Machine-learning estimates, not calculations

ML-predicted HSE06 run on monoclinic HfO2, Fe_i interstitial beside a fluorine interstitial finished: pair binding energy (F_i(-1) + Fe_i(+1) → F_i–Fe_i(0)) = 0.53 eV